Approximate values: calculated results with some random noise added.

With the approximate r²SCAN functional, the 3D migration energy E_m (upper bound) for migration of the Ge_Ga–v_Ga pair in β-Ga2O3 (-2 charge state) works out to 4.29 eV.
For B migration by the interstitial mechanism in SiC (P63mc, 4H, charge +1), the approximate r²SCAN 3D migration energy E_m (upper bound) is 1.32 eV.
This section concerns Ta hopping between interstitial positions in polar orthorhombic HfO2 (+5 charge state), whose 3D migration energy E_m (upper bound) in approximate r²SCAN is 4.1 eV.
For Br migration by the interstitial mechanism in SnO2 (P42/mnm, rutile, charge -1) (remark: In r2SCAN a form with the displaced host atom further from the guest, or the host further rearranged, lies up to 0.5 eV below the lowest compact form), approximate r²SCAN gives the 3D migration energy E_m (upper bound) as about 0.93 eV.
[approximate r²SCAN] The 3D migration energy E_m (upper bound) for In hopping between interstitial positions in monoclinic ZrO2 (+1 charge state) is about 2.1 eV.
Within the approximate r²SCAN approximation, the 3D migration energy E_m (upper bound) for migration of the Fe_Y–v_Y pair in rhombohedral YOF (-3 charge state, unpaired electrons: 5) takes the value about 3.72 eV.
The approximate r²SCAN prediction for the 3D migration energy E_m (upper bound) of migration of the Mo_Ta–v_Ta pair in WC-type TaN is 3.82 eV.
Question: For migration of the Mg_Hf–v_Hf pair in polar orthorhombic HfO2 (-6 charge state) (remark: The guest and the vacancy have formal charges of one sign, so they may repel, and be kept together only by the definition), what is the E_m in the (0 1 0) plane (upper bound) in approximate r²SCAN? Answer: 1.99 eV.
Our approximate r²SCAN estimate of the 3D migration energy E_m (upper bound) for Ta hopping between interstitial positions in zircon-type ZrSiO4 (+2 charge state, unpaired electrons: 1) is 2.3 eV.
Approximate r²SCAN | migration of the C_O–v_O pair in polar orthorhombic HfO2 (neutral) | E_m in the (0 1 0) plane (upper bound) | 2.1 eV
At the approximate r²SCAN level, the 3D migration energy E_m (upper bound) for Co hopping between interstitial positions in orthorhombic YF3 (+3 charge state) (remark: At the highest saddle the closed shell isn't the lowest electronic state; If the spin changes on the way, to 4 unpaired electrons, the barrier in r2SCAN could be as low as 2.11 eV; If the spin changes on the way, to 4 unpaired electrons, the barrier in HSE06 could be as low as 1.87 eV; If the spin changes on the way, to 2 unpaired electrons, the barrier in r2SCAN in the smaller cell could be as low as 2.62 eV) is 3.66 eV.
The short answer is that the approximate r²SCAN 3D migration energy E_m (upper bound) for Ga hopping between interstitial positions in rhombohedral LiTaO3 (+3 charge state) is about 2.66 eV.
If you need the 3D migration energy E_m (upper bound) for Be hopping between interstitial positions in tetragonal SnO (+2 charge state), approximate r²SCAN gives 1.99 eV.
Within approximate r²SCAN, the 3D migration energy E_m (upper bound) for Si hopping between interstitial positions in α-quartz GeO2 (+4 charge state) (remark: The lowest form's or the saddle's largest moves, in the smaller cell and then in HSE06, add up to over 0.8 Å, so HSE06's value is less sure) comes to about 1.86 eV.
Based on approximate r²SCAN, the 3D migration energy E_m (upper bound) for B hopping between interstitial positions in polar orthorhombic HfO2 (-1 charge state) is estimated at 1.8 eV.
